Estimates for ideal, clean interfaces

compound & functional & remark & work of separation [J/m²] \\
\hline
Fm-3m VN(100) on Fm-3m BaS(100) & ML-estimated r²SCAN+rVV10 & this method failed a lab check: work of separation & 0.66 \\